Estimates, from a fitted model

Columns: ML-estimated Young's modulus [GPa]; ML-estimated Debye temperature θ_D [kelvin]
Ti2BO | 334 730
Fe3VO7 | 137 500
TiHfWC3 (space group Fm-3m) | 483 620
Al2.9285Ni1.4346Cu0.6149Fe0.022 | 206 540
Co0.19Pt0.81 | 228 270
MnTaMo | 277 370
Ti5.024Si2.42P0.1Al0.456 | 229 550
AuFe2B2 | 224 400
Pt3Al13Ta | 176 380
MoNiNb | 254 400
AlHf6SiN4 | 296 400
LaZnSi | 135 360
Rh3C | 244 380
Zn2GeSeO7 (space group P21) | 89 370
Ba6Dy2Ag2Ge5 | 54 200
Nb0.95Co2.05 | 292 460